These calculated values have been blurred a little, so none is exact.

Approximate r²SCAN with HSE06 band edges puts the Schottky barrier to the conduction band for trichromium silicide/silicon(100), with segregated Cl (remark: this method failed its lab check) at about 0.39 eV.
Property: Schottky barrier to the conduction band; system: the 1L-MoSSe (Se side down)/yttrium(10-10) interface (remark: this method failed a lab check: a barrier's change between two contacts, against spectra); approximate r²SCAN+rVV10 with HSE06 band edges value: 0.51 eV.
The value we adopt for the approximate r²SCAN+rVV10 with HSE06 band edges Schottky barrier to the conduction band of Fm-3m Al(111) on P21/c Ba2Bi2O5(100) (remark: this method failed a lab check: a barrier's change between two metals on one substrate) is 0.33 eV.
In approximate r²SCAN+rVV10 with HSE06 band edges, the Schottky barrier to the conduction band associated with WC-type molybdenum phosphide (10-10) on hexagonal gallium nitride (10-10) (remark: this method failed a lab check: a barrier's change between two metals on one substrate) is about 0.6 eV.
Going by approximate r²SCAN with HSE06 band edges, the Schottky barrier to the conduction band for hafnium digermanide/F-terminated diamond(110) (remark: this method failed its lab check) should be about 0.39 eV.
The Schottky barrier to the conduction band obtained with approximate r²SCAN+rVV10 with HSE06 band edges for tetragonal Nb3B2(100) on cubic cesium bromide (110) (remark: this method failed a lab check: a barrier's change between two metals on one substrate) is about 0.8 eV.
Modelling Pd3B/4H-SiC(000-1) (remark: this method failed its lab check) with approximate r²SCAN with HSE06 band edges, one finds that the Schottky barrier to the conduction band is 1.32 eV.
With exchange and correlation described by approximate r²SCAN with HSE06 band edges, the Schottky barrier to the conduction band for dirhodium phosphide/c-BN(001) (remark: this method failed its lab check) is 3.69 eV.
Our approximate r²SCAN+rVV10 with HSE06 band edges estimate of the Schottky barrier to the conduction band for lithium phosphate (010) with a cadmium(0001) overlayer is about 3.93 eV.
Note that the approximate r²SCAN with HSE06 band edges Schottky barrier to the conduction band for NbSn2/gallium nitride (0001) (remark: this method failed its lab check) is about 1.22 eV.
Checked the approximate r²SCAN+rVV10 with HSE06 band edges Schottky barrier to the conduction band for layered boron nitride-type boron nitride (0001) with a platinum(111) overlayer and got about 4.3 eV.
Question: For amorphous Y0.7Ga0.3O1.5 on GaN (remark: a learned potential made the glass; this method failed a lab check: barrier for electrons), what is the conduction band offset ΔEc (positive if lower in GaN) in approximate r²SCAN with hybrid band edges? Answer: about 1.56 eV.
Evaluating the Schottky barrier to the conduction band for AuCu3/aluminum nitride (0001) (remark: this method failed its lab check) with approximate r²SCAN with HSE06 band edges gives 2.80 eV.
For Hf2Pd/4H-SiC(000-1) (remark: this method failed its lab check), the approximate r²SCAN with HSE06 band edges Schottky barrier to the conduction band is 0.5 eV.
Evaluating the Schottky barrier to the conduction band for delafossite PtCoO2(0001) on rock-salt potassium hydride (100) (remark: this method failed a lab check: a barrier's change between two metals on one substrate) with approximate r²SCAN+rVV10 with HSE06 band edges gives about 1.7 eV.
